Machine-learning estimates, not calculations

* R-3m RbNdS2(10-14) on Fm-3m SrF2(110): estimated r2SCAN+rVV10 work of separation per unit area 0.74 J/m^2
* cubic Co2MnGa(110)/tetragonal Bi2MgO6(110) stack: estimated r2SCAN+rVV10 (remark: this method failed a lab check: work of separation) work of separation per unit area 4.35 J/m^2
* tetragonal TiAl3(112)/cubic HfB12(110) stack: estimated r2SCAN+rVV10 work of separation per unit area 4.08 J/m^2
* cubic Pt(100)/cubic NiSi2(111) stack: estimated r2SCAN+rVV10 work of separation per unit area 4.45 J/m^2